{"formula": "Mo–Si glass (58 at.% Mo and 42 at.% Si)", "xc": "ML-r²SCAN", "remark": "a learned potential made the glass", "formation energy [eV/atom]": -0.12}